Crystal & Space group & Case & Method & Remark & Result \\
\hline
Al54Fe46 metallic glass (at.%) & - & - & ML-r²SCAN & a learned potential made the glass; the modulus is about 15% above a fully relaxed glass's & Young modulus 134 GPa \\
BaPoO3 & Pnma & - & ML-r²SCAN & - & shear modulus G 38 GPa \\
CaLaScTiO6 & Pc & - & ML-r²SCAN & - & formation energy from the elements -3.7 eV per atom \\
CdFe2Te4 & Pmn21 & - & ML-r²SCAN+rVV10 & - & mean κ_lat at room temperature with no phonon–isotope scattering (r2SCAN phonon BTE) 1.8 W m-1 K-1 \\
(1 0 1)-oriented VAg2As2 surface & C2/m & - & ML-r²SCAN+rVV10 & - & work function φ 4.8 eV \\
(1 0 0)-oriented SnIrS surface & P21/c & from the bulk band edges & ML-r²SCAN & - & VBM depth below vacuum 5.0 eV \\
cobalt (111) (Fm-3m) covered by HfRu (100) (Pm-3m) & - & - & ML-r²SCAN+rVV10 & this method failed a lab check & work of separation (WoS) 4.3 J/m² \\
Cu2InAlSe3Te & P1 & - & ML-HSE06 & - & estimated bandgap 1.4 eV \\
gallium arsenide–In0.5Al0.5As0.3125P0.6875 heterointerface on GaAs(001) & - & - & ML-HSE06 + SOC & this method failed a lab check & valence band step from the second layer to the first layer 0.5 eV \\
(2 1 0)-oriented FeSn2F11 surface & Ibam & from the bulk band edges & ML-HSE06 & - & VBM depth below vacuum 11.8 eV \\
AgPtGe2 & P42/n & - & ML-r²SCAN & - & Drude plasma energy ħΩ_p 3.6 eV \\
TaAl9Si2 & P-3m1 & - & ML-r²SCAN & - & shear modulus G 41 GPa \\
Pnma TiSi(110) on C2/m NbTe2(20-1) & - & - & ML-r²SCAN+rVV10 & this method failed a lab check & work of separation (WoS) 1.0 J/m² \\
(1 1 0)-oriented zinc-blende ZnPo surface & - & - & ML-r²SCAN+rVV10 & - & VBM depth below vacuum 4.9 eV \\
yttrium disilicide (001) (I41/amd) covered by Pt6Si5 (001) (P21/m) & - & - & ML-r²SCAN+rVV10 & this method failed a lab check & work of separation (WoS) 2.8 J/m² \\
a-Ga8As5Se76S11 (at.%) & - & - & ML-r²SCAN+D3 & a learned potential made the glass & estimated E_g excluding tail states 1.5 eV \\
(0001)-oriented AgNdS2 surface & R-3m & from the bulk band edges & ML-r²SCAN & 4f levels left out & VBM depth below vacuum 5.1 eV \\
a-ZnO–SnO2–Al2O3 (84.3 mol% ZnO, 14.2 mol% SnO2, 1.5 mol% Al2O3) & - & - & ML-r²SCAN+rVV10 & a learned potential made the glass & Young modulus 100 GPa \\
HfSi2N4 & R-3m & - & ML-HSE06 & - & estimated bandgap 2.7 eV \\
BaRa2V2Ag2Cl4O7 & R-3 & - & ML-HSE06 & - & ε_inf 3.6 \\
Rb4Y3TmS8 & R-3m & - & ML-r²SCAN+rVV10 & - & formation energy from the elements -2.2 eV per atom \\
(2 1 1)-oriented Li2BiSbSe4 surface & Imma & from the bulk band edges & ML-HSE06 & - & VBM depth below vacuum 5.0 eV \\
lithium fluoride (100) (Fm-3m) on a CuBSe2 (101) (I-42d) substrate & - & - & ML-r²SCAN+rVV10 with HSE06 band edges & - & valence band step from the substrate to the film -5.2 eV \\
MgCdSi5Ni5S2 & P3m1 & (11-20) surface & an ML model of the study of adsorption in HSE06+D4 (starting from r²SCAN's structures) & - & E_ads of NH3 (HSE06+D4) -1.4 eV \\
Ce2SnN4 & Fd-3m & - & ML-HSE06 & - & estimated bandgap 1.8 eV \\
In0.5625Ga0.4375As0.9375P0.0625–In0.125Ga0.875As0.375Sb0.625 heterointerface on GaAs0.5Sb0.5(001) & - & - & ML-HSE06 + SOC & this method failed a lab check & conduction band step from the first layer to the second layer 0.5 eV \\
(1 1 0)-oriented Tb3OsO7 surface & Cmcm & from the bulk band edges & ML-HSE06 & 4f levels left out & VBM depth below vacuum 6.2 eV \\
CoPb on amorphous SiO2 & - & - & ML-r²SCAN & a learned potential made the glass & unrelaxed interfacial separation energy per unit area 0.0 J/m² \\
Li2ZnPtGe2O8 & P-1 & - & ML-r²SCAN & - & formation energy from the elements -1.7 eV per atom \\
GeSn (Sn fraction 0.125)–SiGe (Ge fraction 0.5625) heterointerface on Si0.6875Ge0.3125(001) & - & - & ML-HSE06 + SOC & this method failed a lab check & conduction band step from the first layer to the second layer -0.1 eV \\
In in Co at 750 K & - & - & ML-r²SCAN & - & free energy of grain boundary segregation -0.7 eV \\
In3Ni3Al2 & P4/mmm & - & ML-r²SCAN & - & formation energy from the elements -0.3 eV per atom \\